Properties predicted by machine learning for possibly hypothetical materials

Crystal	Method	Interfacial energy γ [J/m^2]
PtSn on an In2AsP(110) substrate	ML-r²SCAN	0.67
Hf2Si on a diamond(001) substrate	ML-r²SCAN	3.58
TiNi2Ga on an AlN(0001) substrate	ML-r²SCAN	2.12
Sc on an InAlAs2(110) substrate	ML-r²SCAN	-2.55
CoGa on an AlSb(001) substrate	ML-r²SCAN	0.71
VRh on a 3C-SiC(110) substrate	ML-r²SCAN	1.55
ScNiSi on AlGaSb2(110)	ML-r²SCAN	0.62
ScAs on a Si(001) substrate	ML-r²SCAN	1.27